Surrogate-model predictions

With ML-predicted r2SCAN+rVV10, we obtain for P6/mmm LaCu2(10-11) on Pm-3m SrTl(110) a work of separation of 1.49 J/m^2.